Estimated by a model fitted to DFT

Compound; Space group; Case; Theory; Result
alpha-Al2O3; -; H_i–As_O; ML-predicted HSE06; association energy (As_O (q = 0) + H_i (q = +1) ⇌ (As_O-H_i) (q = +1), isolated defects minus complex) 0.71 eV
monoclinic HfO2; P21/c, monoclinic; Cr_i–Si_Hf; surrogate HSE06; association energy (neutral pair from neutral constituents, isolated defects minus complex) 1.42 eV
bixbyite In2O3; Ia-3; Nb on In's site next to Sc on In's site; ML-predicted HSE06; association energy (Nb_In (q = +2) + Sc_In (q = 0) ⇌ (Nb_In-Sc_In) (q = +2), isolated defects minus complex) 0.15 eV
diamond cubic Si; Fd-3m; interstitial Co next to interstitial Co; surrogate HSE06; association energy (Fermi level in the middle of the gap, isolated defects minus complex) -0.26 eV